Surrogate-model predictions

| Formula | Functional | Remark | Ideal work of separation [J m⁻²] |
|---|---|---|---|
| Be(0001) on NbC(001) (rock salt structure) | ML-r2SCAN+rVV10 | this method has passed no lab check, and failed one on pairs that react | 2.14 |
| CuPN2 (110) with a SrUO4 (01-12) overlayer | ML-r2SCAN+rVV10 | - | 1.63 |
| HfO2 (010) [Pbca] with a ZrW2 (110) overlayer | ML-r2SCAN+rVV10 | this method failed a lab check: work of separation | 2.64 |
| LiAlGe (110) with a NbAs (101) overlayer | ML-r2SCAN+rVV10 | this method failed a lab check: work of separation | 1.87 |
| Pm-3m SmRh(111) on Pmc21 ScAlN2(010) [wurtzite (10-10)] | ML-r2SCAN+rVV10 | this method failed a lab check: work of separation | 2.46 |
| AuSn4 (001) with a Pt2Ge3 (100) overlayer | ML-r2SCAN+rVV10 | - | 2 |
| CdZnTe2 (100) [zincblende (110)] with a TiTc (110) overlayer | ML-r2SCAN+rVV10 | this method failed a lab check: work of separation | 1.96 |
| Rb2Te (110) with a CuAlTe2 (110) overlayer | ML-r2SCAN+rVV10 | - | 0.51 |
| MgWO4 (010) with an IrF3 (10-11) overlayer | ML-r2SCAN+rVV10 | - | 0.93 |
| P4/mmm NbIr(100) on P4/mbm Nb3B2(100) | ML-r2SCAN+rVV10 | - | 5.66 |
| Ga4GeO8 (20-1) with a MoSe2 (0001) overlayer | ML-r2SCAN+rVV10 | - | 0.3 |
| cubic TaN (100) with a PdAs2 (100) overlayer | ML-r2SCAN+rVV10 | - | 1.98 |